These calculated values have been blurred a little, so none is exact

compound	case	theory	remark	pair binding energy ((Sr_Hf-F_i) (q = -3) from Sr_Hf (q = -2) + F_i (q = -1), > 0 is attractive) [eV]
baddeleyite-type HfO2	Sr–F complex (Sr_Hf–F_i)	approximate HSE06 hybrid DFT	Sr_Hf–F_i can rearrange into a lower defect; F_i can rearrange into a lower defect	0.3